Surrogate-model predictions

| Compound | Symmetry | System | Functional | Remark | (4+/2+) CTL above the VBM [eV] |
|---|---|---|---|---|---|
| 4H-silicon carbide | P63mc | Bi–F defect pair (Bi_C–F_C) | estimated HSE | shallow levels aren't counted | 0.28 |